Machine-learning estimates, not calculations

the PtGe2(110)/CuInO2(11-20) interface was studied in estimated r2SCAN+rVV10 (remark: this method failed a lab check: work of separation), where its work of separation equals 1.28 J/m².
I4/mmm La2BiO2(101) on I4/mmm WSi2(110) was studied in estimated r2SCAN+rVV10, where its work of separation equals 1.55 J/m².
the SiO2(001) (P41212)/Ag2BaGeS4(001) interface was studied in estimated r2SCAN+rVV10, where its work of separation equals 1.43 J/m².
the RbDyS2(10-11)/RbSmSe2(10-14) interface was studied in estimated r2SCAN+rVV10, where its work of separation equals 0.44 J/m².